However they are worded, all statements below give machine-learned estimates of the named method's results, not calculations or measurements. Some random noise has been added.

The E<sub>bind</sub> (neutral defects, positive if bound) that ML-predicted HSE06 assigns to the Fe–Zn complex (Fe<sub>La</sub>–Zn<sub>i</sub>) in hexagonal La<sub>2</sub>O<sub>3</sub> is about 2.7 eV.
ML-predicted HSE06 | the (H_Si + Zr_Si) complex in Si-I | binding energy (positive if they attract) (between neutral defects) | 3.0 eV
ML-predicted r2SCAN | an overlayer of Rh(111) on ZrO₂(-111) (baddeleyite type) with boron at a dose of 1.4e15 cm^-2 at the buried interface (remark: not checked against measurements) | relaxed separation energy per unit area | 1.5 J/m^2
We consider the nickel-molybdenum pair (Ni_Zn–Mo_i) in zincblende ZnSe (F-43m), for which the ML-predicted HSE06 pairing energy for neutral defects (positive if bound) is 2.0 eV.
The short answer is that the ML-predicted HSE06 complex binding energy (neutral defects, energy released on pairing) for the (Bi_Si–P_Ge) defect complex in zinc blende Si0.5Ge0.5 (F-43m, No. 216, an ordered alloy) is about 0.1 eV.
The ML-predicted r2SCAN+rVV10 value of the work of separation after relaxation for Mo(110) deposited over carbon at 0.56 monolayer coverage on Ti-terminated tetragonal perovskite-type PbTiO₃(100) (remark: this method failed a lab check: a work of adhesion's change between two substrates) is 1.1 J/m^2.
In ML-predicted HSE06, the E_bind for neutral pair from neutral constituents (energy cost of separating the pair) associated with niobium in an interstitial position neighboring an oxygen interstitial in C-type Y2O3 is 5.9 eV.
For the binding energy of the complex (positive means attraction) for neutral pair from neutral constituents of a complex of tungsten substituting for lanthanum and tantalum substituting for lanthanum (WLa–TaLa) in A-La2O3, ML-predicted HSE06 yields -0.49 eV.
